Cu (110)/single-layer PtS2 / ML-r2SCAN+rVV10 with HSE06 band edges (remark: this method failed a lab check) / Φ_Bn 0.99 eV
Cu3Au (111) on a SrHfO3 (001) (orthorhombic perovskite type) substrate / ML-r2SCAN+rVV10 with HSE06 band edges / Φ_Bn 2.31 eV
Br1 Cl3 I1 Li5 (space group #5) / ML-r2SCAN / hole mass 2.18 m_e
monolayer α-In2Se3 (octahedral In down) on TiS2 / ML-r2SCAN+rVV10 with HSE06 band edges (remark: this method failed a lab check) / Φ_Bn 0.47 eV
Ag1 Gd1 O1 Se1 (space group #129) / ML-r2SCAN / hole mass 0.74 m_e
TaRu on top of Ga2AsSb (001) / ML-r2SCAN with HSE06 band edges (remark: this method failed a lab check) / Φ_Bn 0.13 eV
Ca1 S4 Sr3 (space group #65), calcium monovacancy (V_{Ca}), under the most favorable growth conditions for the defect / ML-r2SCAN with HSE06 band edges (remark: further charges may be stable) / E_form (E_F at midgap) 1.21 eV
amorphous Nb53Ti30La11S6 oxide / ML-r2SCAN with HSE06's shift (remark: a learned potential made the glass; this method failed a lab check) / estimated Tauc gap 4.15 eV
Bi1 Cs1 Mg4 Sb2 (space group #123) / ML-r2SCAN+rVV10 / hole mass 0.66 m_e
AlxGa1−xP (x = 0.5625)/AlAs1−xPx (x = 0.5625) heterojunction, strained to Al0.8125Ga0.1875P (001) / ML-HSE06+SOC (remark: this method failed a lab check) / E_c(AlAs0.4375P0.5625) - E_c(Al0.5625Ga0.4375P) -0.22 eV
Bi1 K1 P2 Se7 (space group #14), (10-2) slab, from the bulk band edges / ML-HSE06 / ionization potential (IP) 5.80 eV
amorphous Ge31Sb4Te51Se14 / ML-r2SCAN+rVV10 (remark: a learned potential made the glass) / volumetric mass density 5.25 g cm⁻³
H2 K1 O2 Rb1 (space group #87), hydrogen–potassium anti-site defect pair, charge: 0 / ML-r2SCAN / defect formation energy E_form of a closely spaced antisite pair 2.42 eV
Au1 Pt1 (space group #141), (111) slab / ML-r2SCAN / surface energy per unit area 1.37 J/m²
Cd1 Mg1 Se4 Zn2 (space group #121) / ML-r2SCAN / isotopically pure average lattice thermal conductivity at 300 K (r2SCAN, BTE) 7.4 W/(m·K)
crystalline WTiC2 electrode on HfO2, with 7 interfacial O atoms per nm² / ML-r2SCAN (remark: a learned potential made the glass; this method failed a lab check) / effective work function 4.24 eV